Estimates for ideal, clean interfaces

Compound & Functional & Remark & Result \\
\hline
hexagonal Co (0001) deposited on PbI$_2$ (0001) & estimated r2SCAN+rVV10 & this method failed a lab check: work of separation & work of interfacial separation 0.55 J m⁻² \\
film of Be (0001) on ZnF$_2$ (110) & estimated r2SCAN+rVV10 & this method failed a lab check: a work of adhesion's change between two substrates & work of separation (WoS) 0.69 J m⁻² \\
film of TiN (001) on Si-terminated La$_2$SiO$_5$ (010) & estimated r2SCAN+rVV10 & this method failed a lab check: a work of adhesion's change between two substrates & work of separation (WoS) 1.09 J m⁻² \\
AlB2-type YSi$_2$ (10$\bar{1}$1) deposited on InS (010) & estimated r2SCAN+rVV10 & this method failed a lab check: work of separation & work of interfacial separation 1 J m⁻² \\
ScGe (001) deposited on CuInO$_2$ (01$\bar{1}$2) & estimated r2SCAN+rVV10 & this method failed a lab check: work of separation & work of interfacial separation 1.46 J m⁻² \\
P63/mmc Mg(0001) on Immm Na2PtO2(011) & estimated r2SCAN+rVV10 & this method failed a lab check: work of separation & work of interfacial separation 0.85 J m⁻² \\
film of Ce (111) on MoO$_2$ (100) & estimated r2SCAN+rVV10 & this method has passed no lab check, and failed one on pairs that react & work of separation (WoS) 2.93 J m⁻² \\
AlB$_2$ (10$\bar{1}$2) deposited on SrTe (100) & estimated r2SCAN+rVV10 & this method failed a lab check: work of separation & work of interfacial separation 0.69 J m⁻² \\
LaRh (010) deposited on AlInN$_2$ (100) [wurtzite (11-20)] & estimated r2SCAN+rVV10 & this method failed a lab check: work of separation & work of interfacial separation 2.41 J m⁻² \\
CoSn$_2$ (100) deposited on NdHg (111) & estimated r2SCAN+rVV10 & - & work of interfacial separation 2.2 J m⁻² \\
cubic GaN (110) deposited on cubic CdSe (110) & estimated r2SCAN+rVV10 & - & work of interfacial separation 1.1 J m⁻² \\
La(111) on MgB-ended MgB2(10−14) (aluminium diboride structure) & estimated r2SCAN+rVV10 & this method has passed no lab check, and failed one on pairs that react & work of separation (WoS) 2.68 J m⁻² \\
P4/mmm TiAlN2(001) [rock salt (100)] on Fd-3m Fe3O4(100) & estimated r2SCAN+rVV10 & - & work of interfacial separation 3.72 J m⁻² \\
CrB$_4$ (100) deposited on Cr$_3$C$_2$ (001) & estimated r2SCAN+rVV10 & - & work of interfacial separation 6.84 J m⁻² \\
F-43m GaAs(110) on Pnma SrHfO3(010) & estimated r2SCAN+rVV10 & - & work of interfacial separation 0.85 J m⁻² \\
Nb$_3$Au (110) deposited on LuNiSb (110) & estimated r2SCAN+rVV10 & this method failed a lab check: work of separation & work of interfacial separation 2.92 J m⁻² \\
C2/m Ni3Sn4(20-1) on P63/mmc Tm(0001) & estimated r2SCAN+rVV10 & - & work of interfacial separation 3.13 J m⁻² \\
FeB (001) deposited on As$_2$Te$_3$ (100) & estimated r2SCAN+rVV10 & this method failed a lab check: work of separation & work of interfacial separation 1.01 J m⁻² \\
trigonal GeO$_2$ (10$\bar{1}$0) deposited on YN (100) & estimated r2SCAN+rVV10 & - & work of interfacial separation 2 J m⁻² \\
Pt$_2$Ge$_3$ (201) deposited on Pb$_3$O$_4$ (100) & estimated r2SCAN+rVV10 & this method failed a lab check: work of separation & work of interfacial separation 1.43 J m⁻² \\
MgB$_2$ (10$\bar{1}$1) deposited on SrCuAs (10$\bar{1}$2) & estimated r2SCAN+rVV10 & this method failed a lab check: work of separation & work of interfacial separation 1.47 J m⁻² \\
P63/mmc MnSb(10-10) on I4mm BaSrTi2O6(100) [perovskite (110)] & estimated r2SCAN+rVV10 & this method failed a lab check: work of separation & work of interfacial separation 1 J m⁻² \\
YAlO$_3$ (100) deposited on NaInSe$_2$ (01$\bar{1}$2) & estimated r2SCAN+rVV10 & - & work of interfacial separation 0.71 J m⁻² \\
Mg(0001) on CaTiO3(001) (orthorhombic perovskite structure) & estimated r2SCAN+rVV10 & this method failed a lab check: a work of adhesion's change between two substrates & work of separation (WoS) 0.9 J m⁻² \\
Sc$_2$O$_3$ (100) deposited on ZnAl$_2$S$_4$ (100) & estimated r2SCAN+rVV10 & - & work of interfacial separation 2.14 J m⁻² \\
film of NiAl (110) on CaMoO$_4$ (001) & estimated r2SCAN+rVV10 & this method failed a lab check: a work of adhesion's change between two substrates & work of separation (WoS) 0.8 J m⁻² \\
Co$_2$MnSn (111) deposited on Ca$_2$PI (0001) & estimated r2SCAN+rVV10 & this method failed a lab check: work of separation & work of interfacial separation 0.81 J m⁻² \\
YPt$_3$ (100) deposited on CaCd$_2$Sb$_2$ (0001) & estimated r2SCAN+rVV10 & this method failed a lab check: work of separation & work of interfacial separation 2.28 J m⁻² \\
NbPd$_3$ (001) deposited on Sr$_3$Ti$_2$O$_7$ (001) & estimated r2SCAN+rVV10 & this method failed a lab check: work of separation & work of interfacial separation 2.63 J m⁻² \\
Na (100) deposited on NbPd$_3$ (001) & estimated r2SCAN+rVV10 & - & work of interfacial separation 1.5 J m⁻² \\
NiAl (110) deposited on CuAlSe$_2$ (101) & estimated r2SCAN+rVV10 & this method failed a lab check: work of separation & work of interfacial separation 1.2 J m⁻² \\
NiSi$_2$ (111) deposited on Ca$_2$GeO$_4$ (100) & estimated r2SCAN+rVV10 & this method failed a lab check: work of separation & work of interfacial separation 0.74 J m⁻² \\